Machine-learning estimates, not calculations

C-type scandium oxide, P-for-Sc substitution next to a vacant Sc site by surrogate HSE06 hybrid DFT → binding energy of the complex for neutral defects (positive = bound) 5.82 eV
monoclinic hafnium oxide (space group P21/c), Ba-for-Hf substitution next to a Sr-for-Hf substitution by ML-estimated HSE06 hybrid DFT → binding energy of the complex for Fermi level in the middle of the gap (positive = bound) -0.38 eV
germanium-I, Cl in an interstitial position next to vanadium in an interstitial position by ML-predicted HSE06 hybrid DFT → binding energy of the complex for (Cl_i-vanadium_i)^{•} formed from Cl_i^{×} + vanadium_i^{•} (positive = bound) 0.92 eV
α-quartz silica, Sr-for-Si substitution next to a vacant O site by ML-estimated HSE06 hybrid DFT → binding energy of the complex for (Sr_Si-Va_O)′ formed from Sr_Si′ + Va_O^{×} (positive = bound) 3.43 eV
monoclinic zirconia, Fe in an interstitial position next to the O self-interstitial by ML-HSE06 hybrid DFT → binding energy of the complex for (Fe_i-O_i)′ formed from Fe_i^{•} + O_i′′ (positive = bound) 0.72 eV
bixbyite indium oxide, Cd-for-In substitution next to F in an interstitial position by estimated HSE06 hybrid DFT → binding energy of the complex for (Cd_In-F_i)′′ formed from Cd_In′ + F_i′ (positive = bound) -0.3 eV
silicon-I, Co in an interstitial position next to Fe in an interstitial position by estimated HSE06 hybrid DFT → binding energy of the complex for Fermi level at the conduction band minimum (positive = bound) 0.34 eV
InGaZnO4 (space group P2/m), Ti on Ga's site next to interstitial Be, an ordered alloy by surrogate HSE06 hybrid DFT → binding energy of the complex for (Ti_Ga-Be_i)^{•••} formed from Ti_Ga^{•} + Be_i^{••} (positive = bound) -0.69 eV